Machine-learning estimates, not calculations

[ML-predicted HSE06] alpha-quartz SiO2, nearest-neighbor pair of interstitial fluorine and a S_O substitution: binding energy (Fermi level at the valence band's top) = 2.83 eV
[estimated HSE06] ZB GaAs, Te at an As site next to Zr replacing a Ga atom (remark: shallow levels aren't counted): transition level below conduction band (+2/0) = 0.15 eV
[ML-predicted HSE06] Al2O3 (space group R-3c), As migration by the vacancy mechanism, corundum, on O's site, paired with a vacancy of O, charge -1: long-range migration barrier = 4.79 eV
[estimated HSE06] 4H-SiC (space group P6_3mc, hexagonal), Be in an interstitial position complexed with vanadium replacing Si (remark: shallow levels aren't counted): double donor level (2+/+) above E_v = 0.71 eV
[estimated HSE06] h-BN (space group P63/mmc), N-on-B substitution directly beside the Ti-on-B substitution: binding energy (positive if they attract) (N_B(+1) + Ti_B(+1) → N_B–Ti_B(+2)) = -0.38 eV
[ML-predicted HSE06] monoclinic Ga2O3, one In atom in place of a host Ga atom with Cu substituting for Ga as its nearest neighbour: fixed-charge binding energy (q = -1) = 0.04 eV
[ML-HSE06] β-Si3N4, substitutional calcium on the silicon sublattice paired with a missing nitrogen atom (remark: shallow levels aren't counted): thermodynamic charge transition level (+1/-1) from the valence band = 1.55 eV
[ML-estimated HSE06] cubic Y2O3 (space group Ia-3), nearest-neighbour pair of a single La atom replacing Y and one Mg atom in place of a host Y atom: fixed-charge binding energy for La_Y(0) + Mg_Y(+1) → La_Y–Mg_Y(+1) = 0.4 eV
[ML-estimated HSE06] polar orthorhombic HfO2 (space group Pca21), substitutional I on the O site as a nearest neighbour of a single Co interstitial: binding energy of the complex formed via I_O(-1) + Co_i(-3) → I_O–Co_i(-4) = 0.63 eV
[surrogate HSE06] cubic diamond (C), 1NN complex of a single O atom replacing C with Ag at a site normally held by C: binding energy for E_F pinned at mid-gap = 5.82 eV
[ML-estimated HSE06] wurtzite AlN, Cd on Al's site next to Ge on Al's site: binding energy (positive if they attract) (between neutral defects) = 4.92 eV
[estimated HSE06] diamond cubic Si, single Cu interstitial immediately neighbouring the Cr_i defect: stabilization energy of the pair in Cr_i(0) + Cu_i(0) → Cr_i–Cu_i(0) = 0.66 eV
[ML-predicted HSE06] alpha-Ge, In_Ge substitutional defect and Sr at a site normally held by Ge side by side (remark: shallow levels aren't counted): energy of the +1/0 transition above the valence band top = 0.11 eV
[estimated HSE06] wurtzite GaN, complex of a vacancy left by a missing N atom and the Si_Ga substitutional defect at nearest-neighbour separation (remark: shallow levels aren't counted): transition level below conduction band (+1/0) = 0.57 eV
[ML-HSE06] hexagonal La2O3, complex of a Zn atom occupying a La site and an extra, interstitial Ni atom: binding energy of the pair in charge state -1 = 0.96 eV
[ML-r2SCAN] In0.5Ga0.5As, with In and Ga in alternate (001) planes (the real alloy is mostly random), interstitially diffusing W with charge +2: long-range migration barrier = 0.98 eV
[ML-HSE06] In2O3, interstitially diffusing He [+2], bixbyite: hopping barrier for long-range diffusion = 1.13 eV
[surrogate HSE06] Si2N2O (space group Cmc21), Se on N's site next to interstitial F: binding energy (positive if they attract) (Se_N(-1) + F_i(-1) → Se_N–F_i(-2)) = 1.08 eV
[estimated HSE06] bixbyite Sc2O3, first-neighbour pair formed by C occupying one Sc site and one Zn atom in place of a host Sc atom: pair binding energy for a Fermi level at the conduction band's bottom = -0.42 eV
[ML-estimated HSE06] 2H-MoS2 (space group P63/mmc), Se_S-Si_Mo pair: pair binding energy at total charge 0 = -0.02 eV
[ML-HSE06] B4 ZnO, extra, interstitial Ni atom beside P in place of one O atom (remark: shallow levels aren't counted): E_C − ε(+2/+1) = 2.06 eV
[surrogate r²SCAN] tin dioxide (space group P4_2/mnm), vanadium hopping between interstitial positions, rutile, +2 charge state: migration barrier = 1.13 eV
[surrogate HSE06] baddeleyite (ZrO2), nearest-neighbor pair of Sn on the Zr site and P on the O site (remark: shallow levels aren't counted): ε(-1/-3) above the valence band maximum = 4.61 eV